N11O3 [Immm, no. 71] has an ML-estimated formation enthalpy that is 0.55 eV/atom.
Update: TbMn0.8Co1.2 ML-estimated formation enthalpy is -0.18 eV per atom.